According to ML-r²SCAN+rVV10 with HSE06 band edges, 1L MoS₂ supported on Tl(101̄0) (remark: this method failed a lab check) has a ΦBn of 0.24 eV.
According to ML-r²SCAN+D3, glassy Se₀.₄₁Ge₀.₂₈Al₀.₁₇Te₀.₁₄ (remark: a learned potential made the glass) has an estimated band gap excluding tail states of 1.62 eV.
According to ML-r²SCAN, Ga₆Al₄Ba in P6̄m2, No. 187 has an incompressibility of 63 GPa.
According to ML-r²SCAN+rVV10 with HSE06 band edges, Fd-3m La2Hf2O7(110) on F-43m DyNiAs(110) (remark: 4f levels left out) has a valence band discontinuity ΔEv (positive if higher in La₂Hf₂O₇) of -3.96 eV.
At the ML-r²SCAN level, glassy Zn₀.₄₇Zr₀.₃₂Sc₀.₂₁O₁.₄₃ (remark: a learned potential made the glass) shows a total dielectric constant (electronic + ionic) of 19.0.
According to ML-r²SCAN+rVV10, Ta₂₂Cu₃S₃₆ in Cm, No. 8 has a shear modulus μ of 54 GPa.
According to ML-r²SCAN, AlInV₄N₂ in P6̄m2, No. 187 has a Drude plasma frequency calculated with r2SCAN of 2.53 eV.
According to ML-HSE06+D3, CdN₂O₂F₄ in R3̄, No. 148 has an estimated electronic band gap of 4.34 eV.
According to ML-r²SCAN, the (011̄5) surface of Zr₃ScN₄ in R3̄m, No. 166 has a workfunction of 2.58 eV.
According to ML-r²SCAN+rVV10, LaN(100) grown on rhombohedral GeTe(112̄0) (remark: this method failed a lab check) has a work of separation W_sep of 0.95 J/m².
At the ML-r²SCAN+rVV10 level, glassy Zn₀.₇₃Sn₀.₁₇Ga₀.₁O₁.₂₂ (remark: a learned potential made the glass) shows a Young's modulus E of 103 GPa.
At the ML-r²SCAN level, the (11-20) surface of CaIn2TiO6 in R3 shows a surface energy per unit area of 1.26 J/m².
According to ML-r²SCAN, BeZr on top of a-ZrO₂ (remark: a learned potential made the glass; this method failed a lab check) has an effective gate work function φm,eff of 3.70 eV.
According to ML-r²SCAN+rVV10 with HSE06 band edges, InP(100) with a CaNb₂O₆(010) overlayer has a valence band discontinuity ΔEv (positive if higher in CaNb₂O₆) of -3.54 eV.
At the ML-r²SCAN level, AlNi₄Zn₃Sr₁₆ in R3m, No. 160 shows an estimated electronic band gap of 0.00 eV.
According to ML-r²SCAN with HSE06 band edges, N on Ag's site in Sr2AgFe2N3 in C2/c (remark: further charges may be stable) has a transition level ε(0/-1) measured from the VBM of 1.00 eV.